Within ML-r2SCAN+rVV10, neodymium oxytelluride (103) on an Ag3NbS4(110) [P-43m] substrate (remark: this method failed a lab check) is found to have an interfacial work of separation of 0.81 J m⁻². A V_Mg center in calcium magnesium silicide (CaMgSi) (Pnma, orthorhombic) was studied in ML-r2SCAN with HSE06 band edges (remark: further charges may be stable), where its acceptor ionization energy (−/0) equals 0.00 eV.